Surrogate-model predictions

When a film of Fm-3m Pt(100) on R-3m NaScO2(0001) is calculated with surrogate r²SCAN+rVV10 (remark: this method failed a lab check: work of separation), the W_sep is 0.86 J/m². When a film of I4/mmm TiH2(101) on P2_1/m HfTe3(001) is calculated with surrogate r²SCAN+rVV10, the W_sep is 0.83 J/m². When F-43m ZnSe(110) on Cmcm Al2TiO5(010) is calculated with surrogate r²SCAN+rVV10, the W_sep is 0.35 J/m². When a film of P-3m1 La2O2S(0001) on Fm-3m NiO(100) is calculated with surrogate r²SCAN+rVV10, the W_sep is 0.85 J/m². When a film of Fd-3m YNi2(100) on P-6m2 WN(10-12) is calculated with surrogate r²SCAN+rVV10, the W_sep is 3.91 J/m². We ran surrogate r²SCAN+rVV10 on a film of Pm-3m LaB6(111) on Fd-3m MgAl2O4(111) (remark: this method failed a lab check: work of separation) and found that its W_sep is 1.85 J/m². When a film of P6_422 TaSi2(0001) on I4/mcm CsN3(110) is calculated with surrogate r²SCAN+rVV10 (remark: this method failed a lab check: work of separation), the W_sep is 0.19 J/m². We ran surrogate r²SCAN+rVV10 on I4/mcm Co2B(110) on P6/mmm VB2(10-11) and found that its W_sep is 4.51 J/m². We ran surrogate r²SCAN+rVV10 on a film of Pm-3m TiTc(110) on Pm-3m TmIn3(110) and found that its W_sep is 3.11 J/m². When a film of Fm-3m La(111) on Pm-3m MgPd(110) is calculated with surrogate r²SCAN+rVV10, the W_sep is 2.1 J/m². We ran surrogate r²SCAN+rVV10 on a film of P4/mmm MnIr(110) on Fm-3m Pt(111) and found that its W_sep is 4.99 J/m². When a film of P4_2/mnm MoO2(001) on Fm-3m Pb(100) is calculated with surrogate r²SCAN+rVV10, the W_sep is 1.04 J/m².